A fitted model's guesses (not simulated directly):

We ran ML-DFT (r2SCAN) on a (210) slab of cubic RhIr7 [Fm-3m] and found that its work function Φ is 5.2 eV.
When Mg4Se2Ni [R-3m] is calculated with ML-DFT (r2SCAN), the shear modulus is 25 GPa.
When a-Al2O3 covered by GaSi is calculated with ML-DFT (r2SCAN) (remark: a learned potential made the glass; this method failed a lab check), the Φm,eff is 4.0 eV.
When amorphous Si-Zr-B-O-N (cation ratio Si:Zr:B = 39:32:29, N/(N+O) = 0.29) is calculated with ML-DFT (r2SCAN) (remark: a learned potential made the glass), the static dielectric constant ε0 is 10.